Surrogate-model predictions

Crystal & Theory & Work of separation (WoS) [J m-2] \\
\hline
Fm-3m HfO$_2$(110)/Fm-3m BaSe(100) & ML-predicted r²SCAN+rVV10 & 0.56 \\